Q: What does ML-HSE06 give for the (103) facet of copper iron oxide CuFeO2 (space group I41cd) (from the bulk band edges)?
A: The ionization potential is 6.11 eV.

Q: What does ML-r²SCAN+rVV10 give for the (001) facet of potassium silver telluride KAg3Te2 (space group C2/m) (from the bulk band edges)?
A: The ionization potential is 2.91 eV.